Learned estimates of DFT results for possibly hypothetical materials (not calculations).

## Zr3MnAg2 (P4/mmm)
ML-r²SCAN results
logarithmic volume derivative of the magnetic moment: 0.95

## CsAu2F7 (C2/c), S on F's site
ML-HSE06 results
remark: further charges may be stable
trap depth Ec − Et (0/-1): 0.89 eV

## tetragonal Ba4Se3Te (I4/mmm, No. 139)
ML-r²SCAN+rVV10 shifted to the HSE06 gap results
predicted optical absorption onset relative to Eg: 0.164 eV

## tetragonal FeNaP (P4/nmm, No. 129)
ML-r²SCAN results
first moment of the normalized phonon density of states: 212 cm⁻¹